These calculated values have been blurred a little, so none is exact.

The approximate HSE06 with spin–orbit coupling Ec(Si0.53125Ge0.46875) - Ec(Si0.84375Ge0.15625) for a Ge0.15625Si0.84375/Ge0.46875Si0.53125 heterostructure, (001) orientation, at the in-plane lattice constant of Si is about 0.0 eV.
Approximate HSE06 with spin–orbit coupling puts the energy change on segregation from the bulk for C for Ge in plane 1 (site 6, with 1 Ti, 1 Ge and 2 Si as neighbours) at a contact of amorphous Ti0.50(Si,Ge)0.50 on Si0.5Ge0.5, wide sample 6 at about -0.9 eV.
The entry for the Vac(O)–Nb(Zr) pair in monoclinic O2Zr records the approximate HSE06 hybrid DFT (0/1+) thermodynamic transition level above the valence band edge as 3.38 eV.
Density functional theory with approximate HSE06 hybrid DFT puts the 3D migration barrier for diffusion of interstitial antimony in diamond-cubic Ge (q = +1) at about 0.78 eV.
This section concerns Sn migration by the vacancy mechanism in Mo (Im-3m, bcc, on Mo's site, paired with a vacancy of Mo), whose activation energy of diffusion in approximate r2SCAN meta-GGA is 4.1 eV.
For a system consisting of interstitial F at the In0.5Ga0.5As/InP(001) interface (incorporated dose: 1.43x10^14 at/cm2), the approximate HSE06 hybrid DFT energy to transfer the dopant from the In0.5Ga0.5As interior to the interface is -0.20 eV.
At the approximate HSE06 hybrid DFT level, the binding energy (neutral defects, positive if bound) for Si on Hf's site next to Sr on Hf's site in HfO2 (Pca21) (remark: the host may rearrange around Si_Hf–Sr_Hf(0)) is about 1.56 eV.
Note that the approximate r2SCAN meta-GGA E(Ge site, bulk Si0.5Ge0.5) − E(main interface site) for Zn in place of Ge or Si at the interface of Si0.5Ge0.5 on Si(111) (1.95×10¹⁴ per cm²) (remark: the alloy is an ordered stand-in) is 0.0 eV.
With approximate PBE0, the (2−/0) thermodynamic transition level above the valence band edge for the Vac(O)–Vac(O) pair in zircon-type O4SiZr is about 5.64 eV.
The approximate r2SCAN meta-GGA result for the ΔE_seg per defect of a Σ = 9 (114) CSL boundary in copper with the atom at the expanded site replaced by sulfur is about -0.25 eV.
The approximate r2SCAN meta-GGA (1−/0) thermodynamic transition level above the valence band edge for Si on Ga's site next to a vacancy of P in zinc-blende GaP (F-43m) (remark: Si_Ga–v_P can rearrange into a lower defect) is 1.42 eV.
Estimated Ec(AlP0.8125Sb0.1875) - Ec(Zn0.375Mg0.625S) for a Mg0.625Zn0.375S/AlSb0.1875P0.8125 heterostructure, (110) orientation, at the in-plane lattice constant of Ge (remark: this method failed a lab check: barrier for electrons) (approximate HSE06 with spin–orbit coupling): -0.35 eV.
For N on O's site next to a vacancy of La in hexagonal La2O3 (P-3m1), we find the approximate HSE06 hybrid DFT (1+/2+) thermodynamic transition level below the conduction band edge to be 3.11 eV.
This section concerns a Σ27(115) grain boundary in Cu with S for its tight atom, whose ΔE_seg per defect in approximate r²SCAN (Ansatz, on a learned potential's structure, grain ang: 14, mesh ang: 48) is about -0.4 eV.
Using approximate r2SCAN meta-GGA, we find that the (4−/2−) thermodynamic transition level above the valence band edge for the Vac(O)–Vac(Ge) pair in rutile GeO2 (remark: v_Ge–v_O(-4) may not be converged; v_Ge–v_O can rearrange into a lower defect; at or just beyond a band edge in HSE06) is 2.97 eV.
For Si0.75Ge0.25 on (110) Si with B substitution for either Ge or Si at the interface (incorporated dose: 1.19x10^14 at/cm2) (remark: the alloy is an ordered stand-in), approximate r2SCAN meta-GGA gives the energy on the substitutional site in the interior of Si relative to the main interface site as 0.17 eV.
